Values estimated by a neural network:

With ML-r²SCAN, we obtain for glassy 81.3SiO2–9.9Ga2O3–8.8WO3 (mol%) (remark: a learned potential made the glass) a static k value of 4.76. With ML-r²SCAN, we obtain for glassy 44.3SrO–23.8HfO2–23.8TiO2–8.1Y2O3 (mol%) (remark: a learned potential made the glass) a static k value of 16.2. Calculations on glassy 87SnO2–13B2O3 (mol%) with ML-r²SCAN (remark: a learned potential made the glass) yield a static k value of 12.9. Calculations on glassy 77.9SiO2–19.5TiO2–2.6B2O3 (mol%) with ML-r²SCAN (remark: a learned potential made the glass) yield a static k value of 4.95. With ML-r²SCAN, we obtain for glassy Ag12P7Sb81 (remark: a learned potential made the glass) a static k value of 38.4. Calculations on glassy 55SnO2–35HfO2–10WO3 (mol%) with ML-r²SCAN (remark: a learned potential made the glass) yield a static k value of 15.7. With ML-r²SCAN, we obtain for glassy Al40As60 (remark: a learned potential made the glass) a static k value of 13.0. Calculations on glassy 27.6La2O3–38.6ZrO2–23.4SiO2–10.3Sc2O3 (mol%) with ML-r²SCAN (remark: a learned potential made the glass) yield a static k value of 20.2. Calculations on glassy Ge27Sb3Se39S31 with ML-r²SCAN (remark: a learned potential made the glass) yield a static k value of 7.35. Calculations on glassy 48.9Al2O3–47.3TiO2–3.8La2O3 (mol%) with ML-r²SCAN (remark: a learned potential made the glass) yield a static k value of 14.6. With ML-r²SCAN, we obtain for amorphous Hf74Si16Al10 oxide (remark: a learned potential made the glass) a static k value of 14.9. With ML-r²SCAN, we obtain for glassy 68.1SnO2–25.5SiO2–6.4Al2O3 (mol%) (remark: a learned potential made the glass) a static k value of 11.1.